These calculated values have been blurred a little, so none is exact

o-HfO2 (space group Pca21), Sr on Hf's site next to Zr on Hf's site by approximate HSE06 => pair binding energy at total charge 0 -0.11 eV